Estimates from a network trained on simulations:

Calculations on Gd<sub>12</sub>GaBi<sub>3</sub>O<sub>4</sub> (R-3) with ML-r2SCAN+rVV10 yield an energy advantage of parallel spin alignment over the best alternative arrangement of -10 meV per magnetic atom.
With ML-r2SCAN with HSE06 band edges, we obtain for the point defect Ta<sub>Sc</sub> in ScTaO<sub>4</sub> (P2/c) (growth conditions giving the lowest defect formation energy) (remark: further charges may be stable) an energy of formation for net charge +2 with the electron chemical potential at the VBM of -7.88 eV.
Calculations on Ge<sub>8</sub>Sb (I4/mmm) with ML-r²SCAN yield a position of the reflectivity dip of 560 nm.
Calculations on Cs<sub>3</sub>Na<sub>3</sub>AcLa<sub>3</sub>Y<sub>2</sub>Se<sub>12</sub> (I-4) with ML-r2SCAN+rVV10 yield a Debye temperature of 214 K.
With ML-r2SCAN+U+rVV10, we obtain for FeRhO<sub>2</sub>(MoO<sub>4</sub>) (R-3m) a maximum local moment m<sub>max</sub> of 3.9 Bohr magnetons.
With ML-r²SCAN, we obtain for Na<sub>5</sub>Ca<sub>2</sub> (P2) a cell volume per atom of 39.1 Å³/atom.
Calculations on La<sub>4</sub>YSc<sub>6</sub>Te<sub>8</sub>Se<sub>9</sub> (P-6m2) with ML-r²SCAN yield a plasma frequency along the direction where it is highest of 1.73 eV.
With ML-r²SCAN, we obtain for La<sub>2</sub>PtSi<sub>3</sub> (P6/mmm) a solar absorptivity of the opaque material of 51.9 %.
Calculations on Bi<sub>2</sub>TiO<sub>5</sub> (Pnma) with ML-r2SCAN shifted to the HSE06 gap with spin–orbit coupling yield a threshold energy for direct absorption of 1 per micrometer of 3.62 eV.
With ML-r2SCAN+U, we obtain for NaRu<sub>2</sub>V<sub>3</sub>O<sub>12</sub> (P321) an estimated derivative of the band gap with respect to ln V of 0.17 eV.
With ML-r2SCAN+rVV10 with HSE06 band edges, we obtain for the cubic SrS(100)/trigonal BaMg<sub>2</sub>Sb<sub>2</sub>(0001) interface, lattice match 2 a conduction band offset E<sub>c</sub>(SrS) − E<sub>c</sub>(BaMg<sub>2</sub>Sb<sub>2</sub>) of 0.23 eV.
With ML-r²SCAN, we obtain for La<sub>2</sub>Ce<sub>3</sub>Ga<sub>5</sub>As<sub>5</sub> (Amm2) a plasma frequency along the direction where it is highest of 2.33 eV.
With ML-r²SCAN, we obtain for SrTi<sub>2</sub>Ir<sub>2</sub> (I4/mmm) a position of the reflectivity dip of 466 nm.
With ML-r2SCAN, against HSE06's band edges, we obtain for the point defect Mn<sub>Sn</sub> in ilmenite-type CaSnO<sub>3</sub> a depth of the defect's deepest level from the nearer band edge of 1.72 eV.
With ML-r²SCAN, we obtain for Al7Ag4Se2O12 (Cc) an estimated minimum direct band gap of 0.47 eV.
With ML-r2SCAN+rVV10, we obtain for a cubic ZrN(100)/tetragonal TiGa<sub>3</sub>(001) junction a shortest film–substrate distance of 2.21 angstrom.
Calculations on MnNbSi (I4<sub>1</sub>md) with ML-r²SCAN yield a Young modulus of 242 GPa.
Calculations on Pt<sub>2</sub>GaTiO<sub>8</sub> (Cmmm) with ML-r²SCAN yield a density ρ of 8.31 g/cc.
Calculations on HfTaMoTl (I4/mmm) with ML-r²SCAN yield a Young modulus of 149 GPa.
Calculations on Sr3Zr3WN8 (R-3m) with ML-r2SCAN shifted to the HSE06 gap yield a threshold energy for direct absorption of 1 per micrometer of 1.68 eV.
With ML-r²SCAN, we obtain for MoRu<sub>5</sub> (P-62m) a Debye temperature of 548 K.
With ML-r²SCAN, we obtain for Sc<sub>3</sub>GaO<sub>6</sub> (Cmc2<sub>1</sub>) a mean phonon frequency of 375 1/cm.
Calculations on La<sub>3</sub>HgAlS<sub>7</sub> (P6<sub>3</sub>) with ML-DD-r2SCANH with spin-orbit coupling yield a DD-r²SCANH direct–fundamental gap difference E<sub>g</sub>,dir − E<sub>g</sub> of 0.142 eV.
With ML-r2SCAN+rVV10, we obtain for the (001) surface of ZrZnSe3 (Pnma) an estimated surface gap of 0.91 eV.